- Au18Cu2Pd16Zn3Zr2 (Pmma, no. 51): ML-r²SCAN reflectance at 650 nm 61.3 %
- GaGe2Sr2 (C2/m, no. 12): ML-r²SCAN reflectance at 650 nm 40.7 %
- C8Sc6Ti3 (P-31m, no. 162): ML-r²SCAN reflectance at 650 nm 43.2 %
- Ir2Mg9PdZr6 (P4/mbm, no. 127): ML-r²SCAN reflectance at 650 nm 61.1 %
- AgPd2Zr2 (C2/c, no. 15): ML-r²SCAN reflectance at 650 nm 52.7 %
- NiPtRu2Si4 (R-3m, no. 166): ML-r²SCAN reflectance at 650 nm 47.7 %
- Al3Cu4FeGe6Sr (I4mm, no. 107): ML-r²SCAN reflectance at 650 nm 59.6 %
- Ca3Mg3Pd2Sn (P-62m, no. 189): ML-r²SCAN reflectance at 650 nm 62.8 %
- Fe2NbPd (P4/mmm, no. 123): ML-r²SCAN reflectance at 650 nm 62.5 %
- FeLaNb2 (Pmmm, no. 47): ML-r²SCAN reflectance at 650 nm 62.1 %
- In3IrRhZr3 (P-6, no. 174): ML-r²SCAN reflectance at 650 nm 57.0 %
- In3LiSc5 (P63/mcm, no. 193): ML-r²SCAN reflectance at 650 nm 54.3 %